RbPtIrO6 in P312 | ML-r²SCAN | mh 4.9 m₀
Cs3Y2UCuTe10 in No. 12 | ML-r2SCAN+rVV10 | mh 1.16 m₀
Pb3Zr2TiO12 in No. 13 | ML-r²SCAN | mh 2.95 m₀
CoHfBr6 in No. 166 | ML-r2SCAN+U | mh 2.61 m₀
Cr3InAu2F18 in No. 2 | ML-r2SCAN+U | mh 21.0 m₀
Li8Sb2S in No. 71 | ML-r²SCAN | mh 0.46 m₀
Rb2GeUO6 in Pnma | ML-r²SCAN | mh 4.7 m₀
Sr5Ta6O20 in No. 8 | ML-r2SCAN+rVV10 | mh 3.3 m₀
ScAgS2 in No. 156 | ML-r²SCAN | mh 0.85 m₀
Ac3AgSiSe7 in No. 173 | ML-r2SCAN+rVV10 | mh 1.32 m₀
HoHSe in No. 187 | ML-r²SCAN | mh 0.274 m₀
CrO(TeO4) in No. 139 | ML-r²SCAN | mh 1.75 m₀